Machine-learning estimates, not calculations

We ran ML-r2SCAN+rVV10 on anti-ThCr2Si2-type Gd2BiO2(001) on top of hexagonal Ta2GaC(0001) and found that its separation work is 3.29 J m⁻².
When cubic HfRu(100) on top of bcc Mo(111) is calculated with ML-r2SCAN+rVV10, the separation work is 5.11 J m⁻².
We ran ML-r2SCAN+rVV10 on tetragonal Ni3P(110) on top of orthorhombic SiSe2(010) (remark: this method failed a lab check: work of separation) and found that its separation work is 0.7 J m⁻².
We ran ML-r2SCAN+rVV10 on bcc Mo(100) on top of orthorhombic CaAg(010) and found that its separation work is 2.14 J m⁻².
We ran ML-r2SCAN+rVV10 on I4/mcm Nb5Ge3(110) on P2/c InNbO4(010) (remark: this method failed a lab check: work of separation) and found that its separation work is 2.56 J m⁻².
When fcc Al(110) on top of rhombohedral KDyS2(10-14) is calculated with ML-r2SCAN+rVV10 (remark: this method failed a lab check: work of separation), the separation work is 0.83 J m⁻².
We ran ML-r2SCAN+rVV10 on MAX-phase Ti2AlN(0001) on top of hexagonal NbB2(10-11) and found that its separation work is 4.64 J m⁻².
We ran ML-r2SCAN+rVV10 on orthorhombic GeSe(100) on top of rhombohedral KErTe2(0001) and found that its separation work is 0.32 J m⁻².